# Properties predicted by machine learning for materials that may not exist (not calculations)

compound; space group; functional; result
BaLa2AlO4N (101); I4/mcm, no. 140; ML-r²SCAN+rVV10; E_vac − E_VBM 3.89 eV
Ac3Y3Hf2As4N4; Cmmm, no. 65; ML-GGA-PBEsol; incompressibility 98 GPa
BaCu10Ga2; Fmmm, no. 69; ML-r²SCAN; Drude plasma energy ħΩ_p 4.63 eV
Cu3MgV4O14; P1, no. 1; ML-r²SCAN; static k value 10.1